indium oxide (110) (bixbyite type) covered by tin(100) was studied in ML-r²SCAN+rVV10 with HSE06 band edges, where its Schottky barrier Φn equals -0.28 eV.

Within ML-r²SCAN+rVV10, cubic zirconium dodecaboride (100) on cubic copper(100) (remark: this method failed a lab check) is found to have an ideal work of separation of 3.22 J m⁻².

Within ML-r²SCAN, a ScRuPtGe(211) slab (space group F-43m, no. 216) is found to have a surface energy γ of 1.22 J m⁻².

Within ML-r²SCAN, AgPtF5 (space group C2/c, no. 15) is found to have an average electron effective mass of 2.15 m_e.

a Hf2Zr3Ti2N5(001) slab (space group Cccm, no. 66) was studied in ML-r²SCAN, where its meta-GGA (r2SCAN) adsorption energy for *F equals -2.97 eV.

Within ML-r²SCAN+rVV10 with HSE06 band edges, Li-terminated γ-LiAlO2-structured lithium aluminate (101) covered by tantalum(110) is found to have a Schottky barrier Φn of 1.64 eV.

Within ML-r²SCAN+rVV10, Cs2YScSe4 (space group P-3m1, no. 164) is found to have an effective hole mass of 0.80 m_e.

Within ML-r²SCAN+rVV10, C13H18F3NO4 (space group P21, no. 4) is found to have an average electron effective mass of 9.4 m_e.

CaBi2Pt5SO13 (space group P21, no. 4) was studied in ML-r²SCANh, where its high-frequency dielectric constant equals 6.61.

CaNiGe (space group P21/c) was studied in ML-r²SCAN, from the Fermi surface, where its mean free-carrier plasma frequency ωpl equals 2.47 eV.

TcSi24O47 (space group P1, no. 1) was studied in ML-r²SCAN (remark: without LO-TO splitting), where its highest phonon wavenumber at q = 0 (without LO–TO splitting) equals 1259 cm^-1.

A F substitutional on O in Li2CdSiOSe3 (space group Cm, no. 8) was studied in ML-DD-RSH-CAM (remark: further charges may be stable), where its (0/-) charge transition level above the VBM equals 3.04 eV.

TlBiP2S7 (space group P21/c) was studied in ML-HSE06, where its estimated energy band gap equals 3.02 eV.

an AgInMoO5(11-1) slab (space group C2/c, no. 15) was studied in ML-r²SCAN, where its E_vac − E_VBM equals 6.28 eV.

The Ir–Nb exchange defect in A15 Nb3Ir (charge: 0) was studied in ML-r²SCAN, where its antisite pair formation energy (nearby sites) equals 1.60 eV.

Within ML-r²SCAN and HSE06, WSn3O9 (space group P-1, no. 2) is found to have a high-frequency dielectric constant of 4.32.

Ir3Zn2Al (space group R3m) was studied in ML-r²SCAN, where its bare plasma frequency ωpl equals 7.20 eV.

BaCdScAlS5 (space group Ima2) was studied in ML-HSE06, where its estimated energy band gap equals 2.72 eV.

Cmc21 WP2(010) on P63/mmc Ti3Al(10-10) was studied in ML-r²SCAN+rVV10 (remark: this method failed a lab check), where its ideal work of separation equals 3.75 J m⁻².

Within ML-r²SCAN+rVV10, Pnma TiSi(001) on R-3c Ti2O3(01-12) (remark: this method failed a lab check) is found to have an ideal work of separation of 1.91 J m⁻².

the interface of barium stannate with PbZr0.25Sn0.75O3, pseudomorphic on Sr0.5Ca0.5HfO3(001) was studied in an ML model of a dielectric-dependent hybrid+SOC (remark: this method failed a lab check), where its conduction band offset ΔEc (positive if lower in the first layer) equals 1.11 eV.

Within ML-r²SCAN, amorphous SiO2/HfO2 with an oxide layer of 75% Nd and 25% Tl (remark: a learned potential made the glass; this method failed a lab check; the HfO2 is largely crystalline) is found to have a ΔVth of -0.730 V.

Within ML-r²SCAN+rVV10, Sc3Cr7AsRh14S30 (space group P4122) is found to have a compression modulus of 120 GPa.

Within ML-HSE06, Sr2NdPaS6 (space group P21/c) is found to have a high-frequency dielectric constant of 5.39.

A Eu substitutional on Mo in Ba9Li2Mo2As2Se9 (space group P2, no. 3) was studied in ML-HSE06 (remark: further charges may be stable), where its (+/0) charge transition level above the VBM equals 0.45 eV.

Ti3CO8 (space group Amm2) was studied in ML-r²SCAN, where its static dielectric constant equals 34.0.

a tetragonal Sr2Nb5O9(001)/rhombohedral cuprous chromite (1-102) stack was studied in ML-r²SCAN+rVV10 with HSE06 band edges (remark: this method failed a lab check), where its Schottky barrier Φn equals 1.34 eV.

Within ML-r²SCAN+rVV10, ζ-Fe2N-structured dimolybdenum carbide (110) covered by niobium(110) (remark: this method failed a lab check) is found to have an ideal work of separation of 4.62 J m⁻².

Within ML-r²SCAN+rVV10, BaLaAuTe3 (space group Cmcm) is found to have an average electron effective mass of 0.68 m_e.

Within ML-r²SCAN, Hf2NbGe6 (space group C222, no. 21) is found to have a shear elastic modulus of 105 GPa.

amorphous Sn–Ge–Se (4 at.% Sn, 16 at.% Ge and 80 at.% Se) was studied in ML-r²SCAN+rVV10 (remark: a learned potential made the glass), where its Young modulus equals 13.3 GPa.

Within ML-r²SCAN+rVV10, La3Ce3FeBr5Cl5 (space group Cm, no. 8) (remark: without LO-TO splitting) is found to have a highest phonon wavenumber at q = 0 (without LO–TO splitting) of 259 cm^-1.